* Mg(0001)/1L-BiOCl contact: ML-r²SCAN+rVV10 unrelaxed work of separation W_sep 0.33 J/m2
* monolayer GaTe on Y(0001): ML-r²SCAN+rVV10 unrelaxed work of separation W_sep 3.02 J/m2
* monolayer MoTe2 on 1T-TaS2: ML-r²SCAN+rVV10 unrelaxed work of separation W_sep 0.34 J/m2
* Nb2CS2/1L-h-BN contact: ML-r²SCAN+rVV10 unrelaxed work of separation W_sep 0.30 J/m2
* Ta(111)/1L-PdSe2 contact: ML-r²SCAN+rVV10 unrelaxed work of separation W_sep 6.62 J/m2
* As(01-12)/1L-α-In2Se3 (octahedral In down) contact: ML-r²SCAN+rVV10 unrelaxed work of separation W_sep 0.35 J/m2
* Zr(10-10)/1L-BiOBr contact: ML-r²SCAN+rVV10 unrelaxed work of separation W_sep 1.24 J/m2
* Ru(10-10)/1L-antimonene contact: ML-r²SCAN+rVV10 unrelaxed work of separation W_sep 3.65 J/m2
* Mo(111)/1L-antimonene contact: ML-r²SCAN+rVV10 unrelaxed work of separation W_sep 4.08 J/m2
* Ag(111)/1L-PtSe2 contact: ML-r²SCAN+rVV10 unrelaxed work of separation W_sep 0.90 J/m2
* Tl(0001)/1L-Bi2Se3 contact: ML-r²SCAN+rVV10 unrelaxed work of separation W_sep 0.52 J/m2
* As(0001)/1L-SnS2 contact: ML-r²SCAN+rVV10 unrelaxed work of separation W_sep 0.30 J/m2
* VS2/1L-MoSe2 contact: ML-r²SCAN+rVV10 unrelaxed work of separation W_sep 0.35 J/m2
* monolayer PdSe2 on Pt(110): ML-r²SCAN+rVV10 unrelaxed work of separation W_sep 2.01 J/m2
* monolayer WSe2 on TaC(100): ML-r²SCAN+rVV10 unrelaxed work of separation W_sep 0.60 J/m2
* HfSiS/1L-ZrNCl contact: ML-r²SCAN+rVV10 unrelaxed work of separation W_sep 0.24 J/m2
* monolayer PtTe2 on Rh(111): ML-r²SCAN+rVV10 unrelaxed work of separation W_sep 2.02 J/m2
* monolayer BiOCl on NiAl(110): ML-r²SCAN+rVV10 unrelaxed work of separation W_sep 0.25 J/m2
* monolayer GeS on Rh(111): ML-r²SCAN+rVV10 unrelaxed work of separation W_sep 2.50 J/m2
* NiSi2(111)/1L-α-In2Se3 (octahedral In down) contact: ML-r²SCAN+rVV10 unrelaxed work of separation W_sep 0.80 J/m2
* monolayer WSe2 on V(110): ML-r²SCAN+rVV10 unrelaxed work of separation W_sep 1.48 J/m2
* Ag(111)/1L-α-In2Se3 (octahedral In down) contact: ML-r²SCAN+rVV10 unrelaxed work of separation W_sep 0.87 J/m2
* monolayer BiOCl on Pd(111): ML-r²SCAN+rVV10 unrelaxed work of separation W_sep 0.61 J/m2
* Cu3Au(111)/1L-TiS3 contact: ML-r²SCAN+rVV10 unrelaxed work of separation W_sep 1.04 J/m2